Estimated by a model fitted to DFT

Crystal  Space group  Case  Method  Binding energy (positive if they attract) (Mg_Y(-1) + Zn_Y(-3) → Mg_Y–Zn_Y(-4)) [eV]
cubic Y2O3  Ia-3  Mg on Y's site next to Zn on Y's site  ML-estimated HSE06  -0.49